crystal  theory  energy per unit interface area [J m-2]
Au₃Cu contact to Ga₂AsSb (001)  ML-r2SCAN meta-GGA  0.41
Er5Si3 on Si(001), with segregated Zr  ML-r2SCAN meta-GGA  0.41
YAu contact to BP (001)  ML-r2SCAN meta-GGA  0.26
WIr3 on InAlAs2(001)  ML-r2SCAN meta-GGA  1.30